Machine-learning estimates, not calculations

formula  space group  case  method  result
cubic boron nitride  -  C atom occupying a N lattice site next to a Zn atom occupying a B lattice site  ML-predicted DFT-HSE06  binding energy (positive if they attract) (Fermi level at mid-gap) -1.56 eV
α-quartz GeO2  P3121  interstitial C next to interstitial Cu  surrogate DFT-HSE06  binding energy (positive if they attract) (between neutral defects) 2.25 eV
zincblende SiGe  F-43m  Se atom occupying a Ge lattice site next to interstitial H, alloy in an ordered configuration  ML-predicted DFT-HSE06  binding energy (positive if they attract) (Se_Ge(+2) + H_i(-1) → Se_Ge–H_i(+1)) 1.29 eV
β-trisilicon tetranitride  P6<sub>3</sub>/m  Ag atom occupying a Si lattice site next to a Sc atom occupying a Si lattice site  ML-estimated DFT-HSE06  binding energy (positive if they attract) (Ag_Si(-1) + Sc_Si(-1) → Ag_Si–Sc_Si(-2)) -0.1 eV
baddeleyite-type hafnium dioxide  -  In atom occupying a Hf lattice site next to interstitial Ni  surrogate DFT-HSE06  binding energy (positive if they attract) (In_Hf(-1) + Ni_i(+3) → In_Hf–Ni_i(+2)) 1.13 eV
zincblende gallium(III) arsenide  F-43m  interstitial F next to interstitial H  surrogate DFT-HSE06  binding energy (positive if they attract) (between neutral defects) 2.2 eV
sinoite (disilicon dinitride oxide)  -  B atom occupying a Si lattice site next to a Ti atom occupying a Si lattice site  estimated DFT-HSE06  binding energy (positive if they attract) (B_Si(0) + Ti_Si(0) → B_Si–Ti_Si(0)) 0.39 eV
diamond-cubic Ge  Fd-3m  Si on Ge's site next to interstitial C  ML-predicted DFT-HSE06  binding energy (positive if they attract) (between neutral defects) 0.52 eV
diamond (carbon)  -  substitutional N dopant next to interstitial F  estimated DFT-HSE06  binding energy (positive if they attract) (N_C(+1) + F_i(-1) → N_C–F_i(0)) 2.24 eV
wurtzite AlN  P63mc  B on Al's site next to C on Al's site  surrogate DFT-HSE06  binding energy (positive if they attract) (B_Al(0) + C_Al(0) → B_Al–C_Al(0)) 0.78 eV
indium gallium zinc oxide (InGaZnO<sub>4</sub>)  P2/m  Na atom occupying an In lattice site next to interstitial Li, alloy in an ordered configuration  estimated DFT-HSE06  binding energy (positive if they attract) (Na_In(0) + Li_i(+1) → Na_In–Li_i(+1)) 0.45 eV
wurtzite gallium(III) nitride  -  Al atom occupying a Ga lattice site next to a Zr atom occupying a Ga lattice site  surrogate DFT-HSE06  binding energy (positive if they attract) (Fermi level at the valence band's top) 0.01 eV
periclase (magnesia)  -  P atom occupying a Mg lattice site next to a Re atom occupying a Mg lattice site  ML-DFT-HSE06  binding energy (positive if they attract) (between neutral defects) 1.69 eV
4H-carborundum  -  Cl atom occupying a C lattice site next to a Sr atom occupying a Si lattice site  surrogate DFT-HSE06  binding energy (positive if they attract) (Cl_C(+3) + Sr_Si(-1) → Cl_C–Sr_Si(+2)) 2.82 eV
monoclinic gallia  -  C atom occupying an O lattice site next to a Sr atom occupying a Ga lattice site  ML-predicted DFT-HSE06  binding energy (positive if they attract) (C_O(+2) + Sr_Ga(-1) → C_O–Sr_Ga(+1)) 1.28 eV
α-Al2O3  R-3c  P on Al's site next to interstitial Cu  ML-predicted DFT-HSE06  binding energy (positive if they attract) (Fermi level at mid-gap) -0.34 eV
zincblende indium(III) phosphide  -  Ge atom occupying an In lattice site next to a Li atom occupying an In lattice site  ML-predicted DFT-HSE06  binding energy (positive if they attract) (Ge_In(+1) + Li_In(-1) → Ge_In–Li_In(0)) 0.41 eV
m-zirconium oxide  -  Al atom occupying a Zr lattice site next to interstitial Mn  surrogate DFT-HSE06  binding energy (positive if they attract) (Al_Zr(-1) + Mn_i(+2) → Al_Zr–Mn_i(+1)) 1.42 eV
sphalerite (zinc(II) sulfide)  -  Cl atom occupying a S lattice site next to a Ta atom occupying a Zn lattice site  ML-DFT-HSE06  binding energy (positive if they attract) (Cl_S(+1) + Ta_Zn(0) → Cl_S–Ta_Zn(+1)) 0.29 eV
anatase titania  I4<sub>1</sub>/amd  Al atom occupying a Ti lattice site next to interstitial Fe  ML-DFT-HSE06  binding energy (positive if they attract) (between neutral defects) 3.2 eV
zirconium orthosilicate (ZrSiO<sub>4</sub>)  I4<sub>1</sub>/amd  Si vacancy next to interstitial Ni  ML-predicted DFT-HSE06  binding energy (positive if they attract) (v_Si(-3) + Ni_i(+1) → v_Si–Ni_i(-2)) 4.69 eV
α-quartz silicon dioxide  -  Be atom occupying a Si lattice site next to a N atom occupying an O lattice site  estimated DFT-HSE06  binding energy (positive if they attract) (Be_Si(0) + N_O(+1) → Be_Si–N_O(+1)) 3.59 eV
zinc-blende GaP  F-43m  Si on Ga's site next to Ti on Ga's site  ML-estimated DFT-HSE06  binding energy (positive if they attract) (Si_Ga(+1) + Ti_Ga(+1) → Si_Ga–Ti_Ga(+2)) -0.31 eV
c-boron monoarsenide  -  C atom occupying an As lattice site next to a Mo atom occupying a B lattice site  estimated DFT-HSE06  binding energy (positive if they attract) (C_As(-1) + Mo_B(+2) → C_As–Mo_B(+1)) 1.68 eV
tungstenite (tungsten disulphide)  P6<sub>3</sub>/mmc  O atom occupying a S lattice site next to interstitial Cu  ML-estimated DFT-HSE06  binding energy (positive if they attract) (O_S(0) + Cu_i(-1) → O_S–Cu_i(-1)) 0.19 eV
diamond cubic elemental silicon  Fd-3m  substitutional Te dopant next to interstitial Fe  ML-predicted DFT-HSE06  binding energy (positive if they attract) (Fermi level at mid-gap) -0.02 eV
zincblende cadmium(II) telluride  F-43m  As atom occupying a Te lattice site next to a Sn atom occupying a Cd lattice site  ML-DFT-HSE06  binding energy (positive if they attract) (As_Te(-1) + Sn_Cd(0) → As_Te–Sn_Cd(-1)) 0.4 eV
2H-tungsten(IV) selenide  -  Cl atom occupying a Se lattice site next to interstitial Na  ML-predicted DFT-HSE06  binding energy (positive if they attract) (Cl_Se(+1) + Na_i(+1) → Cl_Se–Na_i(+2)) -0.36 eV
tetragonal strontium titanium oxide  I4/mcm  Ge atom occupying a Sr lattice site next to a La atom occupying a Sr lattice site  ML-DFT-HSE06  binding energy (positive if they attract) (Ge_Sr(+2) + La_Sr(+1) → Ge_Sr–La_Sr(+3)) -0.03 eV
rhombohedral LaAlO3  R-3c  Re on La's site next to Zn on La's site  ML-estimated DFT-HSE06  binding energy (positive if they attract) (Re_La(0) + Zn_La(-1) → Re_La–Zn_La(-1)) 0.4 eV
hafnium zirconate (HfZrO<sub>4</sub>)  Pc  In atom occupying a Hf lattice site next to a La atom occupying a Hf lattice site, alloy in an ordered configuration  ML-estimated DFT-HSE06  binding energy (positive if they attract) (In_Hf(+1) + La_Hf(+1) → In_Hf–La_Hf(+2)) 0.83 eV
alpha-stannous oxide  -  K atom occupying a Sn lattice site next to a La atom occupying a Sn lattice site  ML-predicted DFT-HSE06  binding energy (positive if they attract) (K_Sn(-1) + La_Sn(-1) → K_Sn–La_Sn(-2)) -0.11 eV